Surrogate-model predictions

Formula, Space group, System, Theory, Result
3C-SiC, -, vacancy-assisted Mg on Si sites (with V_Si) carrying total charge -2, ML-estimated r2SCAN, migration barrier 4.06 eV
Ge, Fd-3m, "Cu hopping via vacancies, diamond-cubic, on Ge's site, paired with a vacancy of Ge, charge +1", ML-r2SCAN, migration energy 0.76 eV
quartz-type GeO2, -, interstitial N atom with charge +1, estimated r2SCAN, long-range migration barrier 1.34 eV
HfO2, P21/c, "0 state of Te substituting O and migrating via a O vacancy, monoclinic", ML-estimated r2SCAN, rate-limiting migration barrier 3.29 eV
fluorite CaF2, -, Mo_Ca-V_Ca pair carrying total charge 0, ML-estimated r2SCAN, long-range migration barrier 2.77 eV